Calculated results with some random noise added

formula & space group & case & functional & remark & result \\
\hline
monoclinic ZrO2 & P21/c & vacancy of Zr next to interstitial H & approximate HSE06 & the host may rearrange around v_Zr–H_i(-5); v_Zr–H_i(-5) may not be converged; at or just beyond a band edge in HSE06 & transition level ε(3−/5−) measured down from the CBM 0.15 eV \\
anatase TiO2 & I41/amd, tetragonal & H(i)-V(O) associate & approximate HSE06 & the atom fills the vacancy & transition level ε(3+/1+) measured down from the CBM 0.61 eV \\
wurtzite BeO & - & V(O)-V(O) associate & approximate HSE06 & v_O–v_O(+4) may not be converged & transition level ε(4+/2+) measured down from the CBM 6.5 eV \\
zircon-type HfSiO4 & - & Ti(Hf)-Al(Si) associate & approximate HSE06 & - & transition level ε(1−/2−) measured down from the CBM 2.65 eV \\
beta-Si3N4 & P63/m & B on Si's site next to C on Si's site & approximate HSE06 & - & transition level ε(0/1−) measured down from the CBM 4.55 eV \\
diamond cubic Si & Fd-3m & Bi on Si's site next to interstitial H & approximate HSE06 & at or just beyond a band edge in HSE06 & transition level ε(2+/0) measured down from the CBM 0.99 eV \\
diamond (C) & - & point defect Be(C) & approximate HSE06 & - & transition level ε(1−/2−) measured down from the CBM 3.05 eV \\
beta-Ga2O3 & C2/m, monoclinic & Li(i)-Ca(Ga) associate & approximate HSE06 & - & donor ionization energy (1+/0) 3.86 eV \\
rhombohedral AlLaO3 & R-3c, rhombohedral & V(O)-Mg(Al) associate & approximate HSE06 & - & donor ionization energy (1+/0) 1.68 eV \\
HfO2 & Pca21 & interstitial H next to interstitial O & approximate HSE06 & - & transition level ε(1−/3−) measured down from the CBM 1.34 eV \\
ZrSiO4 & I41/amd & N on O's site next to a vacancy of O & approximate HSE06 & - & transition level ε(3+/2+) measured down from the CBM 5.35 eV \\
wurtzite GaN & P63mc, hexagonal & N(i)-In(Ga) associate & approximate HSE06 & - & transition level ε(2+/1+) measured down from the CBM 3.27 eV \\
B4 ZnO & - & S(O)-Cu(Zn) associate & approximate HSE06 & Cu_Zn–S_O can rearrange into a lower defect & donor ionization energy (1+/0) 1.67 eV \\